Calculated results with some random noise added

crystal & symmetry & case & functional & remark & result \\
\hline
β-silicon nitride & P63/m, no. 176 & P_Si-Si_N pair & approximate HSE06 & P_Si–Si_N(0) can rearrange into a lower defect; P_Si–Si_N can rearrange into a lower defect & binding energy (positive if they attract) (P_Si(+1) + Si_N(-1) → P_Si–Si_N(0)) 2.54 eV \\
zircon-type hafnium silicate & - & V_Hf-H_i pair & approximate HSE06 & v_Hf(-4) may not be converged & binding energy (positive if they attract) (v_Hf(-4) + H_i(+1) → v_Hf–H_i(-3)) 3.69 eV \\